Estimated by a model fitted to DFT

At the ML-estimated r²SCAN+rVV10 level, TiAl(101) on Li3PO4(110) (remark: this method failed a lab check: a work of adhesion's change between two substrates) shows a separation work of 0.7 J m⁻².
According to ML-estimated r²SCAN+rVV10, tetragonal CoGa3(111)/rhombohedral RbLaSe2(0001) (remark: this method failed a lab check: work of separation) has an ideal work of separation (W_sep) of 0.5 J m⁻².
At the ML-estimated r²SCAN+rVV10 level, B2 PrHg(111)/cubic LaRu2(111) shows an ideal work of separation (W_sep) of 3.2 J m⁻².
According to ML-estimated r²SCAN+rVV10, C2/m CoGe(001) on P63/mmc Ta3AlC2(0001) has an ideal work of separation (W_sep) of 4.4 J m⁻².